Calculated results with some random noise added

| crystal | space group | system | theory | E_B (neutral) [eV] |
|---|---|---|---|---|
| 4H-SiC | P63mc | single S atom replacing C paired with one As atom in place of a host Si atom at nearest-neighbour distance | approximate HSE06 | 1.21 |